Estimated by a model fitted to DFT

P63/mmc Re(10-10) on Fm-3m NdTe(100); ML-predicted r²SCAN+rVV10; work of separation 2.47 J/m²
cubic BaF2(110)/orthorhombic P(010) interface; ML-predicted r²SCAN+rVV10; work of separation 0.27 J/m²
tetragonal AlInP2(112) [zincblende (110)]/antifluorite Mg2Si(110) interface; ML-predicted r²SCAN+rVV10; work of separation 1.11 J/m²
cubic Co2MnSi(111)/cubic Li2Te(111) interface; ML-predicted r²SCAN+rVV10 (remark: this method failed a lab check: work of separation); work of separation 1.25 J/m²
fcc Rh(100)/fcc Pt(110) interface; ML-predicted r²SCAN+rVV10; work of separation 4.82 J/m²
trigonal Ti6O(0001)/cubic ZrB12(111) interface; ML-predicted r²SCAN+rVV10; work of separation 8.53 J/m²
Pm-3m TiRe(100) on Pm-3m TiRu(111); ML-predicted r²SCAN+rVV10; work of separation 5.34 J/m²
Co(0001)/C54-type TiSi2(111); ML-predicted r²SCAN+rVV10 (remark: this method has passed no lab check, and failed one on pairs that react); work of separation 3.47 J/m²